At the ML-HSE06 with spin–orbit coupling level, the InₓGa₁₋ₓAs (x = 0.6875)/In₀.₁₈₇₅Al₀.₆₈₇₅Ga₀.₁₂₅As heterojunction (substrate: GaSb(001)) (remark: this method failed a lab check) shows a hole barrier from In₀.₆₈₇₅Ga₀.₃₁₂₅As into In₀.₁₈₇₅Al₀.₆₈₇₅Ga₀.₁₂₅As of 0.17 eV. According to ML-r2SCAN, a neutral vacant Cu site in Pr₂Ho₆Fe₆CuNi₃Rh₂ in Pmm2 (Cu-rich) has a formation energy E_f of 1.09 eV. According to ML-r2SCAN, TiMnFe2 in P4/mmm has a ħω_p of 4.16 eV. At the ML-r2SCAN level, amorphous Au₇₇Zr₁₃Hf₁₀ (remark: a learned potential made the glass) shows a formation energy per atom of -0.43 eV atom⁻¹. According to ML-r2SCAN, CsHf₄O₇N in Cm has a r2SCAN electronic dielectric constant of 3.94. According to ML-r²SCAN+U, La₂Pr₃Co₅Te₅O₃₀ in P312 has a static dielectric constant κ of 13.8. At the ML-r2SCAN level, the (10-12) surface of Y3In2Si in P-3m1 shows an E_vac − E_F of 3.60 eV. At the ML-r²SCAN, quasi-harmonic to first order level, HfAlGa₂ in P1 shows an α_V/3 at 300 K (r2SCAN) of 11.9 ppm/K. At the ML-r2SCAN level, RuIr5 in Cmmm shows a bulk modulus of 367 GPa. According to ML-r²SCAN+rVV10, single-layer arsenene in contact with Ru(0001) has an ideal work of separation (unrelaxed) of 2.04 J m⁻². At the ML-r²SCAN+rVV10 level, Sr₂Ga₂O₅ in Pbca shows an electron effective mass of 0.39 m_0. According to ML-r2SCAN, Sc₃CuGa₃Ge₂ in P6̄2m has a G-modulus of 48.4 GPa.